Estimates, from a fitted model

compound | ML-estimated energy gap [eV]
Tl2Zn9Te6C3Cl20, 3.46
CuHgSeO, 0.89
In₁.₂₁Ga₀.₇₉O₃, 3.33
Pnma Sm₁.₅TiIn₀.₅O₅, 3.55
POsTe, 0.88
Mg2CdGe3P6, 2.08
LiZn₂Ga₀.₉Fe₀.₁O₄, 3.64
La₅Cu₆.₃₃S₇O₃.₈₈Li₀.₁₂, 2.24
BaPt(ClO₃)₄, 3.09
Cu₂NiGeSe₄, 1.12
BeZnSO, 4.35
P4/nmm BiNaOS, 1.45
BaTi₀.₅₉Hf₀.₄₁O₃, 3.25
Ga₂GeSe, 1.17
CsSc₅Cd₄Se₁₂, 1.56
KYb0.15In0.85W3O8, 1.06
Rb₅Ga₃Ag₁₀Ge₃S₁₈, 2.47
Ba₃Al₂O₆, 5.33
La₂O₂.₈₅Zr₀.₁₅, 4.74
RbHo(SeO₃)Cl₂, 4.86
ZrSrIrMo₂O₁₁, 1.87
Al₄Sb₆Se₂₄Sn₃Tl₆, 1.20
FeBr₅O₁₄, 2.59
CaRu₀.₄Ir₀.₆O₃, 0.28
GaTl0.07Ag1.68Sb5.75Se11, 0.99
BiOBr₀.₄₄I₀.₅₆, 1.83
Mg₀.₁₆Mn₀.₈₄GeN₂, 2.79
Sr₄DySn₂O₇F₅, 5.02
Ag₂NiS₄Sn, 1.24
Li₂MgSiS₄, 4.24
Ge0.9Sn0.1S, 1.51
Fe₃SeF₁₃, 3.45